Task: estimate the ML-r²SCAN result for the (1 1 2) facet of Pt9ZnTe2 (P4/mmm, No. 123).
Answer: γ_surf 0.98 J m⁻²

Task: estimate the ML-r²SCAN result for InV5Zn2 (I4/mmm, No. 139).
Answer: plasma frequency ωp 2.30 eV

Q: What does ML-r²SCAN+rVV10 with HSE06 band edges give for a cubic BaO (100)/rhombohedral Bi2Te2Se (0001) heterostructure?
A: The ΔEv (BaO relative to Bi2Te2Se) is 0.26 eV.

Q: What does ML-r²SCAN+rVV10 give for RuPdSb6 (C2/m, No. 12)?
A: The formation enthalpy is -0.28 eV atom⁻¹.

Task: estimate the ML-DD-RSH-CAM result for K replacing Ba in BaTi2O5 (Pnma, No. 62) (remark: further charges may be stable).
Answer: acceptor level (0/-) above Ev 1.91 eV

Q: What does ML-r²SCAN+rVV10 give for a neutral La vacancy in LaPd2BiSb (P21/m, No. 11) (in the lanthanum-rich limit)?
A: The formation energy is 4.53 eV.

Task: estimate the ML-r²SCAN+rVV10 result for SiO2 (101) (P41212) with a monoclinic BaO2H2 (10-1) overlayer (remark: this method failed a lab check).
Answer: work of interfacial separation 2.08 J m⁻²

Task: estimate the ML-r²SCAN result for La2Ti8NiN2 (Pm, No. 6).
Answer: predicted bandgap energy 0.00 eV

Task: estimate the ML-r²SCAN result for the dilute limit of Ti doping in Cu (Fm-3m, No. 225).
Answer: ΔH_sol (elemental solute reference) 0.26 eV

Task: estimate the ML-r²SCAN+rVV10 result for MnNi2Bi (Pmmn, No. 59).
Answer: formation enthalpy -0.02 eV atom⁻¹

Q: What does ML-HSE06 on a learned potential's paths give for V_O migration in Lu3ScO6 (C2/m, No. 12) (ion charge: -2, path: the easiest)?
A: The diffusion energy barrier is 0.88 eV.

Task: estimate the ML model of a dielectric-dependent hybrid with spin–orbit coupling result for the β-AlxIn1−xGaO3 (x = 0.75)/β-(AlxIn1−x)2O3 (x = 0.75) interface, (001) orientation, at the in-plane lattice constant of β-Ga2O3 (remark: this method failed a lab check).
Answer: ΔEc (β-Al1.5In0.5O3 relative to β-Al0.75In0.25GaO3) 0.37 eV

Q: What does ML-r²SCAN+rVV10 give for amorphous Sb27Zn54Se19 (remark: a learned potential made the glass)?
A: The Young's modulus (Y) is 47.9 GPa.

Q: What does ML-r²SCAN give for Sr18NiTi8O36 (C2/m)?
A: The static εr is 48.6.

Task: estimate the ML-r²SCAN+rVV10 result for hexagonal Ti5Si3 (0001) with a cubic KH (100) overlayer (remark: this method failed a lab check).
Answer: work of interfacial separation 1.34 J m⁻²

Task: estimate the ML-r²SCAN+rVV10 result for orthorhombic TiGe2 (010) with a tetragonal Hf3Si2 (100) overlayer (remark: this method failed a lab check).
Answer: work of interfacial separation 3.16 J m⁻²